Machine-learning estimates, not calculations

Compound & Space group & Case & Functional & Remark & Result \\
\hline
wurtzite AlN & - & +2 state of the interstitial Cd atom & ML-r2SCAN & - & diffusion barrier 1.02 eV \\
silicon & - & nearest-neighbor pair of an extra, interstitial iron atom and a fluorine atom at an interstitial site & ML-HSE06 & - & binding energy (positive if they attract) (between neutral defects) 1.26 eV \\
Ir & Fm-3m & Re hopping via vacancies, fcc, on Ir's site, paired with a vacancy of Ir & ML-predicted r2SCAN & - & migration barrier 2.65 eV \\
bixbyite In2O3 & - & germanium in place of one indium atom next to an extra, interstitial copper atom & ML-estimated HSE06 & shallow levels aren't counted & +3/+2 level relative to the VBM 1.11 eV \\
HfZrO4 & Pc & one Li atom in place of a host Hf atom adjacent to Ga occupying one Hf site, an ordered alloy & ML-predicted HSE06 & shallow levels aren't counted & -1/-2 level relative to the VBM 1.48 eV \\
InGaZnO4 & P2/m & 1NN complex of Ta on the In sublattice with Ta at a site normally held by Zn, an ordered alloy & estimated HSE06 & shallow levels aren't counted & transition level above valence band (+5/+4) 2.01 eV \\
corundum (Al2O3) & - & single Sn atom replacing Al next to the Mg_Al substitutional defect & surrogate HSE06 & shallow levels aren't counted & transition level above valence band (0/-2) 6.26 eV \\
monoclinic ZrO2 & - & As on interstitial sites with charge +1 & ML-predicted r2SCAN & - & migration enthalpy 2.76 eV \\
SiGe, ordered as zinc blende (the real alloy is random) & - & 1NN complex of interstitial Li with substitutional C on the Si site & ML-estimated HSE06 & - & binding energy (attraction positive) for C_Si(0) + Li_i(+1) + 2 e⁻ → C_Si–Li_i(-1) -0.06 eV \\
monoclinic HfO2 & P21/c & Al at a site normally held by Hf and the O_Hf substitutional defect side by side & ML-predicted HSE06 & shallow levels aren't counted & +2/+1 ionization level above the VBM 0.57 eV \\
3C-SiC & F-43m & nearest-neighbor pair of interstitial nitrogen and phosphorus on the silicon site & surrogate HSE06 & - & binding energy (positive if they attract) (P_Si(+1) + N_i(0) → P_Si–N_i(+1)) 0.41 eV \\
cubic BN & - & C on B's site next to interstitial Mn & ML-HSE06 & shallow levels aren't counted & ε(+1/0) above the valence band maximum 3.71 eV \\